Estimated by a model fitted to DFT

Task: estimate the ML-HSE06 result for a C_O substitution paired with a hydrogen atom at an interstitial site in bixbyite Sc2O3.
Answer: equilibrium binding energy at mid-gap 1.33 eV

Task: estimate the surrogate HSE06 result for the Si_Zn-Ti_Zn pair in wurtzite ZnO.
Answer: binding energy of the neutral pair -0.46 eV

Q: What does estimated HSE06 give for the Cr_i-K_i complex in α-Al2O3?
A: The pair binding energy (Cr_i(+1) + K_i(+1) → Cr_i–K_i(+2)) is -0.19 eV.

Q: What does surrogate HSE06 give for one Nb atom in place of a host Ga atom immediately neighbouring H at an interstitial site in β-Ga2O3?
A: The binding energy at E_F = mid-gap is -0.64 eV.

Task: estimate the ML-HSE06 result for La on Al's site next to S on N's site in wurtzite AlN.
Answer: binding energy (positive if they attract) (Fermi level at mid-gap) 0.05 eV

Task: estimate the ML-HSE06 result for a V_Hf vacancy beside the Hf vacancy in monoclinic HfO2 (space group P21/c).
Answer: binding energy in the neutral charge state 1.13 eV

Task: estimate the ML-estimated HSE06 result for the first-neighbour pair formed by one Ge atom in place of a host Si atom and the Cr_i defect in 4H-SiC.
Answer: binding energy (positive if they attract) (Ge_Si(0) + Cr_i(0) → Ge_Si–Cr_i(0)) -0.01 eV

Q: What does ML-estimated HSE06 give for Si on Sb's site next to Ti on Ga's site in zinc-blende GaSb (space group F-43m)?
A: The binding energy of the pair in charge state 0 is 0.31 eV.

Task: estimate the ML-estimated HSE06 result for the Si_Hf substitutional defect and In at a site normally held by Hf on neighbouring sites in HfZrO4 (space group Pc) (an ordered alloy).
Answer: binding energy (attraction positive) for In_Hf(+1) + Si_Hf(+1) → In_Hf–Si_Hf(+2) 0.4 eV

Task: estimate the estimated HSE06 result for the nearest-neighbour pair of one N atom in an interstitial position and interstitial Cr in C (space group Fd-3m).
Answer: binding energy evaluated at the conduction band's bottom 2.37 eV

Task: estimate the ML-HSE06 result for Pt on Si's site next to interstitial Cl in diamond cubic Si (space group Fd-3m).
Answer: binding energy (Fermi level at the valence band's top) 0.52 eV

Task: estimate the estimated HSE06 result for Ti substituting for Si directly beside a single Ga atom replacing N in β-Si3N4 (space group P63/m).
Answer: complex binding energy for total charge -2 0.26 eV

Q: What does ML-estimated HSE06 give for a B atom occupying an In site beside Ag substituting for In in zinc-blende InP?
A: The neutral complex dissociation energy is 0.17 eV.

Q: What does estimated HSE06 give for the Zn_Si-V_Si complex in α-quartz SiO2?
A: The binding energy (positive if they attract) (Zn_Si(-2) + v_Si(-2) → Zn_Si–v_Si(-4)) is -1.33 eV.

Task: estimate the ML-predicted HSE06 result for interstitial Li next to N occupying one F site in fluorite CaF2.
Answer: binding energy (attraction positive) for N_F(+3) + Li_i(+1) → N_F–Li_i(+4) -1.21 eV

Q: What does surrogate HSE06 give for B occupying one Ge site immediately neighbouring a single Ag atom replacing Ge in quartz-type GeO2?
A: The energy lowering upon pairing, Ag_Ge(0) + B_Ge(-1) → Ag_Ge–B_Ge(-1) is 1.31 eV.